# Predictions of a model fitted to DFT for real and hypothetical materials

We ran ML-r2SCAN on LiSn<sub>4</sub>Se<sub>8</sub> [R-3m, No. 166] and found that its bulk modulus is 29.9 GPa.

When Si<sub>6</sub>Sb<sub>14</sub>Te<sub>7</sub>Au<sub>15</sub> [P4/m, No. 83] is calculated with ML-r2SCAN+rVV10, the bulk modulus is 67 GPa.